Output of a DFT surrogate for known or invented materials (not simulated directly)

ML-r2SCAN run on tetragonal Al₇ZnBa₂ in #115 finished: interband imaginary permittivity ε″ at 1.25 eV = 22.8